A fitted model's guesses for possibly hypothetical materials.

ML-DD-r2SCANH with spin-orbit coupling run on thallium(I) orthovanadate (Tl3VO4) (space group P6_3, no. 173) finished: DD-r²SCANH E_g(min. direct) − E_g(fundamental) = 0.194 eV
ML-r²SCAN run on AlSnAs4Pd2Pt2 (space group P1, no. 1) finished: V/N = 18.5 Å³/atom